formula; space group; case; method; lattice thermal diffusivity α_L [mm²/s]
Zr3VCd3GaO13; P1; calculated at 300 K; ML-r²SCAN; 0.7
K5Lu4Ti4O16F; I-4; calculated at 300 K; ML-r²SCAN; 1.0